Estimated by a model fitted to DFT

When hexagonal Si3N4(0001) on a Sr3GaN3(0001) substrate is calculated with surrogate r²SCAN+rVV10, the work of separation is 3.15 J/m^2.
We ran surrogate r²SCAN+rVV10 on Pnnm Zr2Se(110) on Pnma Pt3Ge2(100) and found that its work of separation is 3.92 J/m^2.
When Cu2HgSiTe4(001) on a ZrCoBi(100) substrate is calculated with surrogate r²SCAN+rVV10, the work of separation is 1.78 J/m^2.
When Fm-3m ThGe(100) on I4/mmm In(001) is calculated with surrogate r²SCAN+rVV10, the work of separation is 1.27 J/m^2.